Estimated by a model fitted to DFT

compound; symmetry; case; method; remark; result
wurtzite GaN; -; complex of a Hf_Ga substitution and Sr replacing a Ga atom; estimated HSE06; shallow levels aren't counted; transition level above valence band (+1/0) 0.32 eV
monoclinic HfO2; P21/c; N on O's site next to a vacancy of Hf; ML-estimated HSE06; -; binding energy (attraction positive) for N_O(+3) + v_Hf(0) → N_O–v_Hf(+3) 5.97 eV
rhombohedral LaAlO3; R-3c; single Cl atom replacing O in the first coordination shell of the W_La substitutional defect; ML-HSE06; -; binding energy (attraction positive) for Cl_O(+1) + W_La(0) → Cl_O–W_La(+1) 0.59 eV
diamond; -; substitutional Al on the C sublattice next to Ti on the C site; estimated HSE06; shallow levels aren't counted; ε(0/-1) − E_V 3.81 eV
Si2N2O; Cmc21; Ga atom occupying a Si site next to an O_N substitution; ML-HSE06; -; binding energy for E_F pinned at mid-gap 1.58 eV
germanium; -; extra, interstitial Be atom beside an As_Ge substitution; surrogate HSE06; -; binding energy for As_Ge(+1) + Be_i(0) → As_Ge–Be_i(+1) 0.42 eV
GaAs; -; +4 state of interstitial Hf, zinc-blende; ML-predicted HSE06; -; long-range migration barrier 2.2 eV
hexagonal BN; -; nearest-neighbor pair of Sn substituting for B and a Na_B substitution; ML-estimated HSE06; -; binding energy with the Fermi level at mid-gap 2.4 eV